Estimates, from a fitted model

For each compound: ML-estimated band gap [eV]; ML-estimated thermal conductivity [W m⁻¹ K⁻¹]; ML-estimated linear thermal expansion coefficient [×10⁻⁶ K⁻¹]; ML-estimated Young's modulus E [GPa]
La2MgPd0.98Zn0.02O6 = 1.95 3.37 10.4 182
Cs2Cd0.12Hg5.88S7 = 1.62 0.483 17.3 34.8
Sr2Zn3Br2O4 = 4.25 1.81 14.2 65
BiP2IO9 = 3.74 1.32 14.7 68
Na2CuO2 = 1.73 4.21 21.2 84
In0.6Ga0.4N = 1.61 31.4 4.5 188
Yb0.94Y0.06CeS3 = 1.35 1.11 13.2 90
MgBiClO2 = 3.69 2.07 13.9 70
RbKSe = 2.47 1.52 31.2 20.0
HoCu3Se2.25S0.75 = 1.13 0.97 13.5 78
Ag2LaO3 = 1.55 1.61 12.6 83
In3AgP2S10 (I4_1/a) = 2.59 1.01 12.5 39.1
ZrO1.42S0.58 = 3.84 6.8 6.6 187
Na0.95Li0.05TlO2 = 2.46 2.95 18.1 95
Eu0.9Ca0.1Mg2Bi2 = 0.28 3.33 14.3 57
CaN2Bi2O9 = 3.23 1.06 17.8 63
Ge0.985Si0.015Te = 0.66 1.72 14.7 53
Pb1.4Sn0.6Bi2Se5 = 0.39 0.58 15.9 52
As2Cl12Cs4Cu = 1.74 0.484 33.2 17.8
CrSeBr = 1.33 3.70 18.2 41.1
Ba0.2Mg0.8F2 = 10.36 3.22 15.9 98
Ba3Sm2P4S16 = 3.28 0.92 14.0 43.8
Mo0.9W0.1S2 = 1.94 72 7.6 97
ScSb2Se4Br = 1.16 0.77 18.0 39.1
LuVS4 = 1.41 2.52 10.4 56
AgSnGaSe4 = 1.57 0.85 9.3 44.7
Rb0.1K1.9VAgS4 (Fddd) = 1.85 0.94 26.5 23.1
Gd3Mn2Sb3O14 (R-3m) = 2.83 3.21 7.5 200
V2Zn2S2O11 = 2.60 2.20 9.6 93
ZnSb1.8As0.2O4 = 3.10 1.49 11.7 54
Ba2BiInO5 = 2.84 1.48 11.2 100
MgCoF6 = 2.78 3.79 19.9 70